Output of a DFT surrogate for real and hypothetical materials (not first-principles results):

Compound, Symmetry, Theory, Predicted band-gap energy [eV]
AgNaF₄, "I4/mcm, no. 140", ML-HSE06, 3.56